Properties predicted by machine learning for real and hypothetical materials:

We ran ML-r2SCAN+rVV10 on tetragonal AgAuF4 (100) with a tetragonal ZrAl3 (001) overlayer and found that its shortest distance across is 1.79 Å.
When rhombohedral AlF3 (01-12) with a cubic HoS (100) overlayer is calculated with ML-r2SCAN+rVV10, the shortest distance across is 2.20 Å.
When Fm-3m Ag(110) on R-3m RbLuO2(0001), fit 2 is calculated with ML-r2SCAN+rVV10, the shortest distance across is 3.53 Å.
When monoclinic Lu2SiO5 (11-1) with a cubic GaP (110) overlayer is calculated with ML-r2SCAN+rVV10, the shortest distance across is 1.91 Å.
We ran ML-r2SCAN+rVV10 on cubic SrO (100) with a hexagonal Ti (10-11) overlayer and found that its shortest distance across is 1.97 Å.
When cubic CdO (100) with a cubic Pb (111) overlayer is calculated with ML-r2SCAN+rVV10, the shortest distance across is 2.45 Å.
We ran ML-r2SCAN+rVV10 on TiO2 (112) (I41/amd) with a cubic CdSe (110) overlayer and found that its shortest distance across is 2.32 Å.
When orthorhombic AlGaN2 (010) [wurtzite (10-10)] with a cubic Ti3AlC (110) overlayer is calculated with ML-r2SCAN+rVV10, the shortest distance across is 1.96 Å.
We ran ML-r2SCAN+rVV10 on tetragonal InGaSb2 (112) [zincblende (110)] with a monoclinic ZrS3 (001) overlayer and found that its shortest distance across is 3.41 Å.
When orthorhombic SiB3 (110) with a cubic LiBr (100) overlayer is calculated with ML-r2SCAN+rVV10, the shortest distance across is 2.16 Å.
When Fm-3m ZrN(100) on Fd-3m Si(100) is calculated with ML-r2SCAN+rVV10, the shortest distance across is 2.29 Å.
We ran ML-r2SCAN+rVV10 on P42/mnm TaO2(100) on Fm-3m DyH2(111) and found that its shortest distance across is 2.02 Å.
We ran ML-r2SCAN+rVV10 on cubic SrS (100) with a tetragonal Ta4N5 (001) overlayer and found that its shortest distance across is 2.72 Å.
We ran ML-r2SCAN+rVV10 on cubic MgS (100) with a cubic Pd13Te3 (100) overlayer, lattice match 2 and found that its shortest distance across is 2.38 Å.
When rhombohedral Al2O3 (0001) with an orthorhombic CuSe2 (101) overlayer is calculated with ML-r2SCAN+rVV10, the shortest distance across is 2.59 Å.
We ran ML-r2SCAN+rVV10 on rhombohedral KTbS2 (0001) with a tetragonal PtS (100) overlayer and found that its shortest distance across is 3.04 Å.
We ran ML-r2SCAN+rVV10 on triclinic Ca2V2O7 (101) with a cubic Nb3Al2C (100) overlayer and found that its shortest distance across is 1.85 Å.
When tetragonal Mo2N (101) with a tetragonal RbN3 (100) overlayer is calculated with ML-r2SCAN+rVV10, the shortest distance across is 2.13 Å.
We ran ML-r2SCAN+rVV10 on rhombohedral RbYS2 (10-11) with a monoclinic SrNb2O6 (101) overlayer and found that its shortest distance across is 2.28 Å.
When orthorhombic RuAl2 (001) with an orthorhombic RuGa2 (001) overlayer is calculated with ML-r2SCAN+rVV10, the shortest distance across is 2.50 Å.
When cubic BaF2 (111) with a cubic AgCl (100) overlayer is calculated with ML-r2SCAN+rVV10, the shortest distance across is 2.39 Å.
We ran ML-r2SCAN+rVV10 on orthorhombic BiNbO4 (010) with a cubic ScAl3 (110) overlayer and found that its shortest distance across is 1.85 Å.
We ran ML-r2SCAN+rVV10 on P21/m HfTe3(001) on I-42m Cu2ZnGeSe4(101) and found that its shortest distance across is 2.65 Å.
We ran ML-r2SCAN+rVV10 on cubic SrSe (100) with a cubic FeCo (110) overlayer and found that its shortest distance across is 2.61 Å.